Estimates, from a fitted model

Each compound, then its ML-estimated thermal conductivity [W/mK]
NaTbSe₂ is 2.53
Zr₀.₈₈Y₀.₁₂O₁.₉₂₆ is 2.53
Co₀.₃CuSn₁.₇S₄ is 1.15
K₃RhBr₆ is 0.65
CsGaI₃Cl is 0.402
SeF₆ is 1.47
LaSbF₈ is 1.45
Na₂Ba₂MoS₄O₂ is 1.07
Nd₆CoSO₁₁ is 1.84
Li₀.₈₄Ag₀.₁₆GaSe₂ is 2.04
Ba₉Zn₄Cu₂O₁₄ is 1.21
SrZnTeO is 2.08
Sc₀.₅₄Yb₁.₄₆Si₂O₇ is 3.88
In₀.₀₁₀₁Ti₀.₉₉₆₉S₂ is 5.5
LiErSi is 2.79
Li₀.₉Na₀.₁MgBi is 3.24
CsGd(WO4)2 is 2.52
Ni₀.₈Ru₀.₂As is 10.4
Hf₃Sb₄Pd₃ is 2.33
Cs₂NaCl₃ is 0.63
SmMgB₅O₁₀ is 5.0
InSiPd₃ is 16.9
CeSbS₂O (No. 129) is 0.96
CsLi5Te3 is 1.60